crystal  space group  case  functional  remark  result
PbSn₀.₇₅Zr₀.₂₅O₃/YInO₃ heterostructure grown on PbHf₀.₇₅Sn₀.₂₅O₃(001)  -  -  an ML model of a dielectric-dependent hybrid+SOC  this method failed a lab check  electron barrier from the first layer into the second 0.53 eV
TiCr₂ on a Cd₂SeTe(110) substrate  -  -  ML-r2SCAN  -  interface energy 0.60 J/m²
HgNa₅Sb₂P₁₅  C2, monoclinic  -  ML-HSE06  -  estimated band gap 1.96 eV
hexagonal CaIn₂P₂(0001)/tetragonal CuAlS₂(101) heterostructure  -  -  ML-r²SCAN+rVV10 with HSE06 band edges  -  valence offset (film less substrate) 1.30 eV
Rh₈ScLa₃  R3m, rhombohedral  -  ML-r2SCAN  -  plasma frequency 3.46 eV
Ga₂ZnTeS₃  P1, triclinic  -  ML-r²SCANh  -  static dielectric constant 9.1
monolayer HfSe2 on Ru(11-20)  -  -  ML-r²SCAN+rVV10  -  unrelaxed work of separation 2.11 J/m²
InAsSe₂S₂  P2₁/c, monoclinic  -  ML-r²SCAN and r²SCAN+rVV10  -  electronic permittivity 6.07
MnCdH₂Cl₈  R3m, rhombohedral  -  ML-r²SCAN+U+rVV10  -  hole mass 3.6 m_e
9R perovskite barium metasilicate  -  vanadium substituting for Ba, in the growth that favours it most  ML-r²SCAN with HSE06 band edges  further charges may be stable  formation energy with Fermi level in mid gap 1.65 eV
SnAu₂ZnTe₄  I-42m, tetragonal  -  ML-r²SCAN+rVV10  -  bulk modulus 52 GPa
non-crystalline Ga₅₁Ge₁₈Se₃₁  -  -  ML-r²SCAN+rVV10  a learned potential made the glass  density 5.08 g/cm³
IrCoTi₄  P4/nbm, tetragonal  -  ML-r2SCAN  -  plasma frequency 2.71 eV
CuAu(101) on Ta₂C(01−12) (anti-CdI2 type)  -  -  ML-r²SCAN+rVV10  this method failed a lab check  work of separation 3.38 J/m²
ZnMgGe₂P₄  I-4, tetragonal  -  ML-r²SCAN+rVV10  -  hole mass 0.47 m_e
Ga₀.₆₈₇₅Al₀.₃₁₂₅As/AlAs₀.₄₃₇₅P₀.₃₁₂₅Sb₀.₂₅ heterostructure grown on InP(001)  -  -  ML-HSE06+SOC  this method failed a lab check  hole barrier from the first layer into the second 0.20 eV
film of orthorhombic MgB₇(011) on cubic InAs(110)  -  -  ML-r²SCAN+rVV10  this method failed a lab check  work of separation 1.56 J/m²
Ni₆MgGe₂  C2/m, monoclinic  -  ML-r2SCAN  -  plasma frequency 4.11 eV
Sn₃AgScTe₂S₆  C2/c, monoclinic  -  ML-r2SCAN  -  estimated band gap 0.55 eV
hexagonal Li₃As(0001)/tetragonal AlInP₂(112) [zincblende (110)] heterostructure  -  -  ML-r²SCAN+rVV10 with HSE06 band edges  -  valence offset (film less substrate) 0.80 eV
Ru3Si on amorphous HfO2  -  -  ML-r2SCAN  a learned potential made the glass  unrelaxed work of separation 1.83 J/m²
P21/c As2S3(010) on F-43m MgS(110)  -  -  ML-r²SCAN+rVV10 with HSE06 band edges  -  valence offset (film less substrate) 0.59 eV
Ga₃AuO₆  C2, monoclinic  -  ML-r2SCAN  -  formation energy -1.55 eV/atom
amorphous SiO₂/HfO₂ gate stack with 75% W–25% Ge oxide dipole layer  -  -  ML-r2SCAN  a learned potential made the glass; this method failed a lab check; the HfO2 is largely crystalline  threshold shift -0.193 V